Approximate values from a learned model for possibly hypothetical materials.

ML-r2SCAN+rVV10 gives a-Se-As-Sb (39 at.% As and 12 at.% Sb, balance Se) (remark: a learned potential made the glass) a formation energy of -0.04 eV/atom.
ML-r2SCAN+rVV10 predicts that amorphous zirconium lanthanum yttrium aluminum oxide (Zr0.72La0.16Y0.07Al0.05O1.86) (remark: a learned potential made the glass) has a formation energy of -3.69 eV/atom.
ML-r2SCAN+rVV10 gives amorphous Se32Si22Sn46 (remark: a learned potential made the glass) a formation energy of -0.09 eV/atom.
ML-r2SCAN+rVV10 gives a-Si29.4Ca9.9B2.1O32.2N26.4 (remark: a learned potential made the glass) a formation energy of -2.17 eV/atom.